Surrogate-model predictions

crystal & space group & case & theory & result \\
\hline
quartz (SiO2) & P3221 & first-neighbour pair formed by N substituting for O and Ca substituting for Si & ML-HSE06 & binding energy (positive if they attract) (Ca_Si(-2) + N_O(-1) → Ca_Si–N_O(-3)) -1.99 eV \\
polar orthorhombic HfO2 & - & nearest-neighbour pair of W on the Hf sublattice and one Ba atom in place of a host Hf atom & ML-HSE06 & stabilization energy of the pair in Ba_Hf(-2) + W_Hf(-1) → Ba_Hf–W_Hf(-3) -0.07 eV \\